Surrogate-model predictions

Q: What does ML-predicted r²SCAN+rVV10 give for Fm-3m Li3Sb(110) on F-43m GaP(110)?
A: The work of separation is 0.9 J m⁻².

Task: estimate the ML-predicted r²SCAN+rVV10 result for an Ag₃PSe₄ (010)/cesium azide (100) stack.
Answer: work of separation 0.4 J m⁻²

Q: What does ML-predicted r²SCAN+rVV10 give for a nickel carbide (10-14)/iron monosilicide (100) stack (remark: this method failed a lab check: work of separation)?
A: The work of separation is 4.2 J m⁻².

Task: estimate the ML-predicted r²SCAN+rVV10 result for a Ti₆Ge₅ (011)/scandium trialuminide (110) stack.
Answer: work of separation 2.7 J m⁻²

Q: What does ML-predicted r²SCAN+rVV10 give for Im-3m Li(110) on Fm-3m BaSe(100) (remark: this method failed a lab check: work of separation)?
A: The work of separation is 0.5 J m⁻².

Task: estimate the ML-predicted r²SCAN+rVV10 result for a thorium (100)/lead (111) stack.
Answer: work of separation 1.8 J m⁻²

Q: What does ML-predicted r²SCAN+rVV10 give for R-3m Ti5Al2C3(0001) on P-4m2 InGaP2(112) [zincblende (110)] (remark: this method failed a lab check: work of separation)?
A: The work of separation is 3.1 J m⁻².

Task: estimate the ML-predicted r²SCAN+rVV10 result for a ferroelectric orthorhombic hafnium oxide (110)/aluminum arsenate (01-12) stack.
Answer: work of separation 1.7 J m⁻²